tetragonal ScTaAl₃Sn₄Mo₃ [I4mm], (001) facet / an ML model of the study of adsorption in HSE06 (starting from r2SCAN's structures) / ΔE_H* (HSE06) -0.27 eV
rhombohedral Li₂MgCuGeTe₄ [R3m] / ML-HSEsol / predicted energy gap 0.17 eV
tetragonal Cd₂Ge₂Te₃Se [P4₃22] / ML-DFT-HSE06 / predicted energy gap 1.21 eV
amorphous Al65C18H12Ni5 at 2.292 g/cm³ / ML-r2SCAN+rVV10 (remark: a learned potential made the glass) / elastic modulus (E) 133 GPa
orthorhombic PrGa [Cmcm], (001) facet / ML-DFT-r2SCAN / work function 3.23 eV
Li2HfMoO6 [Pc] / ML-DFT-r2SCAN / predicted energy gap 2.72 eV
trigonal ordered MgSe₀.₈S₀.₂ [P3m1] / ML-HSE06 with spin-orbit coupling where it matters, averaged at 300 K, over all directions / ⟨mh*⟩ (HSE06) 1.59 m_0
orthorhombic SrBi₂IrO₆ [Pca2₁] / ML-DFT-r2SCAN / electronic part of the relative permittivity (εel) 8.3
amorphous (Ta₂O₅)₀.₅₀₉(Bi₂O₃)₀.₂₄₅(ZnO)₀.₁₈₂(Al₂O₃)₀.₀₆₄ / ML-r2SCAN+rVV10 (remark: a learned potential made the glass) / elastic modulus (E) 78 GPa
orthorhombic TlGa₃SO₃F₄ [Fddd], (001) facet / ML-DFT-r2SCAN / surface energy γ 0.28 J/m²
tetragonal YHfSi₃ [I4mm], (103) facet / ML-r2SCAN+rVV10 / surface energy γ 1.41 J/m²
hexagonal BaSiSb [P6̄m2], Si/Sb site exchange, charge: 0 / ML-r2SCAN+rVV10 / formation energy of a close antisite pair 0.39 eV